These calculated values have been blurred a little, so none is exact.

In the approximate DFT-r2SCAN description of interstitial Cl at the Si0.5Ge0.5/Si(001) interface (1.69·10¹⁴ at./cm²) (remark: the alloy is an ordered stand-in), the E(interstitial in Si0.5Ge0.5 bulk) − E(main interface site) is about 0.01 eV.
Method: approximate r²SCAN+rVV10 with HSE06 band edges; property: E_c(YOF) - E_c(GeS); structure: a rhombohedral YOF(0001)/orthorhombic GeS(100) stack; value: 3.0 eV.
In the approximate HSE06+SOC description of Ga_Ge at the a-Ti0.50(Si,Ge)0.50/Si0.5Ge0.5 interface (layer 1, site 4, neighbors: 3 Ti + 2 Ge + 1 Si, sample 9), the impurity segregation energy from the bulk is about -0.88 eV.
If you need the pair binding energy (positive means attraction) for Fermi energy at the valence band edge for a C substitutional on S next to a N substitutional on S in molybdenite (MoS2) (P6_3/mmc), approximate DFT-HSE06 gives 0.43 eV.
According to approximate DFT-r2SCAN, the maximum saddle-point energy of jumps in which the solute moves for diffusion of the Ta_Rh-V_Rh complex in fcc Rh (Fm-3m) equals about 2.5 eV.
We report the approximate PBE0 pair binding energy (positive means attraction) for (Ga_Al–Y_Al)^{•} from Ga_Al^{×} + Y_Al^{•} for a Ga substitutional on Al next to an Y substitutional on Al in wurtzite AlN as about -0.26 eV.
In this work, the minimum segregation energy for Ca in Ta at 900 K at the approximate DFT-r2SCAN level is -1.5 eV.
With approximate DFT-HSE06, the barrier to migration in the [0 0 1] direction for diffusion of interstitial Pt in α-quartz SiO2 (P3_221, q = 0) is 0.50 eV.
In approximate DFT-HSE06, the pair binding energy (positive means attraction) for neutral pair from neutral constituents associated with a substitutional Au dopant next to a Si interstitial in diamond cubic Si (remark: Au_Si–Si_i(0) has rearranged away from the named sites) is 2.79 eV.
When a Na substitutional on Ca next to interstitial H in fluorite CaF2 is treated with approximate DFT-HSE06, the pair binding energy (positive means attraction) for neutral pair from neutral constituents is about 6.7 eV.
Note on a Na substitutional on Sr next to a missing Sr atom in tetragonal SrTiO3 (I4/mcm) (remark: sensitive to the host's soft mode; the perfect host can distort, which the reference lacks; the host may rearrange around Na_Sr–v_Sr(0); the host may rearrange around v_Sr(0)): pair binding energy (positive means attraction) for neutral pair from neutral constituents with approximate DFT-HSE06 is about 0.6 eV.
For a system consisting of Fe on Al's site in wurtzite AlN (P63mc), the approximate DFT-HSE06 donor level (1+/0) above E_v is 0.5 eV.
